# Approximate values from a learned model for materials that may not exist

## Mn₂CoPd₂ (No. 139)
ML-r²SCAN results
transverse sound velocity: 2.73 km s⁻¹

## Co₂Pd₅PbSeS (No. 107)
ML-r²SCAN results
transverse sound velocity: 1.88 km s⁻¹